Surrogate-model predictions

ML-r2SCAN+rVV10 run on P42/mnm GeO2(110) on P4mm BaTiO3(110) finished: work of separation = 1 J/m²
ML-r2SCAN+rVV10 run on Be(0001) (P6_3/mmc) deposited on TiGa3(001) (I4/mmm) finished: work of separation = 3.2 J/m²
ML-r2SCAN+rVV10 run on Zr5Si3(10-10) (P6_3/mcm) deposited on CsPbCl3(110) (Pm-3m) (remark: this method failed a lab check: work of separation) finished: work of separation = 1.9 J/m²
ML-r2SCAN+rVV10 run on Pd4S(100) (P-42_1c) deposited on Co2FeAl(110) (Fm-3m) finished: work of separation = 3.8 J/m²
ML-r2SCAN+rVV10 run on TlI(010) (Cmcm) deposited on InGaZnO4(11-20) (R3m) finished: work of separation = 0.5 J/m²
ML-r2SCAN+rVV10 run on TiTc(110) (Pm-3m) deposited on CdSnP2(101) (I-42d) (remark: this method failed a lab check: work of separation) finished: work of separation = 2.7 J/m²
ML-r2SCAN+rVV10 run on ErMg(100) (Pm-3m) deposited on ZnO(10-10) (P6_3mc) (remark: this method failed a lab check: work of separation) finished: work of separation = 3 J/m²
ML-r2SCAN+rVV10 run on YF3(010) (Pnma) deposited on LiRhO2(0001) (R-3m) finished: work of separation = 0.4 J/m²
ML-r2SCAN+rVV10 run on NdPt2(111) (Fd-3m) deposited on Ru(0001) (P6_3/mmc) finished: work of separation = 4 J/m²
ML-r2SCAN+rVV10 run on PtCoO2(11-20) (R-3m) deposited on TaS2(0001) (P6_3/mmc) finished: work of separation = 1.3 J/m²
ML-r2SCAN+rVV10 run on Ni3Sn4(100) (C2/m) deposited on V3Si(111) (Pm-3n) finished: work of separation = 3.7 J/m²
ML-r2SCAN+rVV10 run on MnIr(110) (P4/mmm) deposited on Ga2Te5(101) (I4/m) (remark: this method failed a lab check: work of separation) finished: work of separation = 2.2 J/m²
ML-r2SCAN+rVV10 run on FeAl6(001) (Cmcm) deposited on AlInAs2(112) (P-4m2) [zincblende (110)] (remark: this method failed a lab check: work of separation) finished: work of separation = 1.2 J/m²
ML-r2SCAN+rVV10 run on TiSi2(001) (Fddd) deposited on CaCd2Sb2(0001) (P-3m1) (remark: this method failed a lab check: work of separation) finished: work of separation = 1.5 J/m²
ML-r2SCAN+rVV10 run on K(110) (Im-3m) deposited on In(110) (I4/mmm) finished: work of separation = 0.8 J/m²
ML-r2SCAN+rVV10 run on W(110) (Im-3m) deposited on Tm(10-10) (P6_3/mmc) finished: work of separation = 3.5 J/m²